Estimates for ideal, clean interfaces

According to ML-r2SCAN+rVV10, a film of Ce(001) on N-terminated TaN(10−12) (tungsten carbide structure) (remark: this method has passed no lab check, and failed one on pairs that react) has a work of separation (WoS) of 3.89 J/m². At the ML-r2SCAN+rVV10 level, rhombohedral CdCN2(01-12) on top of trigonal SrMg2As2(10-11) shows a work of interfacial separation of 0.8 J/m².